Machine-learning estimates, not calculations

YZn(100) (Pm3̄m)/Mg(0001) (P6₃/mmc) by ML-predicted r2SCAN+rVV10 → ideal work of separation 1.84 J/m^2
Th(111) (Fm3̄m)/AgI(111)A (F4̄3m) by ML-predicted r2SCAN+rVV10 (remark: this method failed a lab check: work of separation) → ideal work of separation 1.39 J/m^2